compound  symmetry  system  functional  remark  result
melt-quenched amorphous In14Ta14S72  -  -  ML-r²SCAN+rVV10  a learned potential made the glass  Young's modulus 29.9 GPa
FePd8Rh3RuZn  Cmm2  -  ML-DFT (r2SCAN)  -  ωp 3.49 eV
cubic SnF3(100) deposited on hexagonal HfB2(10-11), lattice match 2  -  -  ML-r²SCAN+rVV10  this method failed a lab check  work per unit area to separate the interface into two free surfaces 1.29 J/m²
Cd0.4375Mg0.5625Se/In0.6875Al0.3125P on InP(001)  -  -  ML-HSE06 + spin-orbit coupling  this method failed a lab check  band offset VBM(Cd0.4375Mg0.5625Se) − VBM(In0.6875Al0.3125P) -0.77 eV
Sc4ThBi5  I4/m  (310) surface  ML-r²SCAN+rVV10  -  electron work function 3.86 eV
CaLa2Si6  Ama2  (010)-oriented surface  an ML model of the study of adsorption in HSE06+D4 (starting from r²SCAN's structures)  -  H* adsorption energy ΔE_ads (hybrid DFT, HSE06+D4) -0.31 eV
Al3GaP4  Cm  -  ML-DFT-PBEsol  -  predicted band gap Eg 1.60 eV
orthorhombic Ru5Si3(100) deposited on InSe(0001) [P63/mmc]  -  -  ML-r²SCAN+rVV10 with HSE06 band edges  this method failed a lab check  n-type Schottky barrier height 0.15 eV
CaFe8In4O24V2  P-3m1  -  ML-DFT (r2SCAN)  -  shear modulus 58 GPa
amorphous Si63Mo26Mg11 oxynitride with 30% N  -  -  ML-r²SCAN with HSE06's shift  a learned potential made the glass; this method failed a lab check  predicted Tauc gap energy ET 3.66 eV
Ir(001) on V-ended VB2(0001) (aluminium diboride structure)  -  -  ML-r²SCAN+rVV10  this method failed a lab check  reversible work per unit area to separate the interface into two free surfaces 6.59 J/m²
NbW3  Fm-3m  -  ML-DFT (r2SCAN)  -  ρ(300 K) 4.37 micro-ohm cm